A machine-learned model estimated all of the following values to approximate the stated functional; they are not calculations or measurements. Some random noise has been added.

The ML-estimated r2SCAN+rVV10 value of the separation energy per unit area (after relaxation, impurity kept on the side that minimizes the energy) for the Cd(0001)/Al-ended 211 MAX-type Ti2AlN(0001) interface after the addition of H at a dose of 5.6e14 cm^-2 (remark: this method has passed no lab check, and failed one on pairs that react) is about 1.2 J/m².
The short answer is that the ML-estimated r2SCAN relaxed interfacial work of separation for an interface holding B at an areal density of 11.2 nm^-2 between In(101) and rutile-type RuO2(110) (remark: not checked against measurements) is 0.6 J/m2.
Question: For Cu(111) on TaSi2(0001) (C40 structure) with 12.7 atoms/nm² of N trapped beneath the film (remark: not checked against measurements), what is the relaxed adhesion energy (work per area to split the interface, minimized over which surface keeps the impurity) in ML-estimated r2SCAN? Answer: 1.50 J/m².
If you need the separation energy per unit area (after relaxation, impurity kept on the side that minimizes the energy) for the Sn(100)/Ni2Si(210) (Co2Si structure) interface after the addition of B at a dose of 4.0e14 cm^-2 (remark: not checked against measurements), ML-estimated r2SCAN gives 1.3 J/m².
Going by ML-estimated r2SCAN, the interfacial work of separation for the Ir(001)/Ta3N5(011) (pseudobrookite structure) boundary decorated with C at a dose of 6.2e14 cm^-2 (remark: not checked against measurements) should be about 1.3 J/m².
At the ML-estimated r2SCAN level, the work of adhesion (energy per area to part the interface into relaxed surfaces, leaving the impurity where the energy is lower) for the Cd(0001)-on-B-ended HfB2(0001) (aluminium diboride structure) interface carrying 9.8e14 C atoms per square centimetre (remark: not checked against measurements) is about 0.3 J/m2.
The relaxed work of separation (cost per unit area of detaching the film, with the impurity on the more favourable face) that ML-estimated r2SCAN+rVV10 assigns to the Pt(001)/corundum-type In2O3(0001) interface after the addition of 3.8 atoms/nm² of H (remark: this method failed a lab check: a work of adhesion's change between two substrates) is 1.3 J/m².
Method: ML-estimated r2SCAN+rVV10; property: separation energy per unit area (after relaxation, impurity kept on the side that minimizes the energy); structure: the Cu(111)/Sc-ended ScB2(0001) (aluminium diboride structure) interface with 6.5e14 Ti atoms per square centimetre (remark: this method has passed no lab check, and failed one on pairs that react); value: 3.4 J/m2.
